Crystal, Symmetry, Case, Method, Result
Al4Pt5, I4/mmm, (301) surface, ML-RPBE, E_ads of CO (RPBE) -0.97 eV
cubic scandium cadmium carbide (Sc3CdC), Pm-3m, (100) facet, ML-RPBE, RPBE ΔE_ads(*N) -3.01 eV
orthorhombic YSeGaGe, Cmcm, (010) facet, an ML model of the study of adsorption in HSE06 (starting from r2SCAN's structures), N2 adsorption energy (HSE06) 1.25 eV
tetragonal RhCu4SiB2, I4/mcm, (001) facet, ML-r²SCAN, adsorption energy of HCOO calculated with the r²SCAN functional -1.65 eV
CaAsP, Cc, (101) surface, an ML model of the study of adsorption in HSE06+D4 (starting from r2SCAN's structures), ΔE_ads(CO) at the HSE06-D4 level -0.68 eV
tetragonal intermetallic Fe3Al4, I4/mmm, (211) facet, ML-RPBE, E_ads of HCOO (RPBE) -2.15 eV
cubic scandium niobium nitride (Sc3NbN4), Pm-3m, (110) facet, ML-RPBE, RPBE ΔE_ads(*C) 3.11 eV
tetragonal Zr4CN, I41md, (100) facet, ML-r²SCAN, H adsorption energy (r2SCAN) -1.37 eV
orthorhombic tantalum titanium silicide (TaTiSi), Pnma, (102) facet, ML-RPBE, E_ads of OOH (RPBE) 1.70 eV
tetragonal intermetallic Mn2RuRh9, P4/mmm, (001) facet, ML-RPBE, RPBE ΔE_ads(*O) 0.22 eV
tetragonal intermetallic Nd2Pd2Er, I41/amd, (001) facet, an ML model of the study of adsorption in HSE06 (starting from r2SCAN+rVV10's structures), E_ads(S) from HSE06 -3.56 eV
cubic intermetallic CoSn2, Fm-3m, (111) facet, ML-RPBE, E_ads of OH (RPBE) 0.23 eV
trigonal NiGeSb2, P-3m1, (10-10) facet, an ML model of the study of adsorption in HSE06+D4 (starting from r2SCAN+rVV10's structures), E_ads(O) from HSE06+D4 1.13 eV
AlCuMg2, P4/nmm, (001) surface, ML-r²SCAN, O adsorption energy (r2SCAN) -1.74 eV
tetragonal intermetallic Pr6Pt4Sn3, I4/mcm, (310) facet, ML-RPBE, E_ads of CO (RPBE) -1.34 eV
tetragonal intermetallic Rh6IrCu, P4/mmm, (101) facet, ML-RPBE, RPBE ΔE_ads(*O) 0.39 eV
CoSiTe4, P1, (101) surface, ML-r²SCAN, H adsorption energy (r2SCAN) -0.18 eV
Pt6CuGa, P4/mmm, (001) surface, an ML model of the study of adsorption in HSE06 (starting from r2SCAN's structures), E_ads(H) from HSE06 -0.61 eV
rhombohedral intermetallic HfTa3W4, R-3m, (01-18) facet, an ML model of the study of adsorption in HSE06 (starting from r2SCAN's structures), E_ads(O) from HSE06 -2.58 eV
trigonal lithium titanium selenide (LiTiSe2), P-3m1, (01-11) facet, ML-RPBE, E_ads of OOH (RPBE) 3.10 eV
rhombohedral Sr6CrGeO2, R32, (10-14) facet, an ML model of the study of adsorption in HSE06+D4 (starting from r2SCAN+rVV10's structures), ΔE_ads(CO) at the HSE06-D4 level -1.71 eV
cubic Te5Ni24, I-43m, (110) facet, ML-RPBE, RPBE ΔE_ads(*S) -1.70 eV
tetragonal intermetallic HfTiMoAl, P4mm, (102) facet, ML-r²SCAN, adsorption energy of H2O calculated with the r²SCAN functional -1.04 eV
orthorhombic intermetallic RuSc, Pnma, (011) facet, ML-r²SCAN, adsorption energy of CO calculated with the r²SCAN functional -2.92 eV
monoclinic sodium cobalt hafnium sulfide (NaCoHfS3), P21/m, (001) facet, ML-RPBE, RPBE ΔE_ads(*H) 0.79 eV
monoclinic intermetallic La3Rh2Zn4, C2/m, (010) facet, an ML model of the study of adsorption in HSE06 (starting from r2SCAN+rVV10's structures), E_ads(O) from HSE06 -2.01 eV
orthorhombic intermetallic Y9Mg4Co, Pmmm, (021) facet, ML-RPBE, E_ads of CO (RPBE) -2.58 eV
rhombohedral nickel rhodium selenide (Ni5RhSe8), R-3m, (01-11) facet, ML-RPBE, RPBE ΔE_ads(*H) 0.10 eV
monoclinic barium gold phosphide (Ba2Au2P), C2/m, (001) facet, an ML model of the study of adsorption in HSE06 (starting from r2SCAN's structures), E_ads(H) from HSE06 -0.35 eV
orthorhombic intermetallic SrGaCu2, Pmma, (011) facet, ML-RPBE, E_ads of OH (RPBE) -1.40 eV
rhombohedral SrZr3CS5, R3, (0001) facet, "ML-BEEF-vdW, on RPBE's structures", BEEF-vdW-computed energy of adsorption for CO -0.62 eV
tetragonal intermetallic CoNi5Cu2, I4/mmm, (001) facet, ML-RPBE, E_ads of CH3 (RPBE) 0.82 eV